Estimates for ideal, clean interfaces

With ML-predicted r²SCAN+rVV10, we obtain for Pm-3m TmIn3(111) on P63/mmc AuSn(0001) a work of separation of 2 J/m².

Calculations on InAs(110)/CsH(110) with ML-predicted r²SCAN+rVV10 yield a work of separation of 1.1 J/m².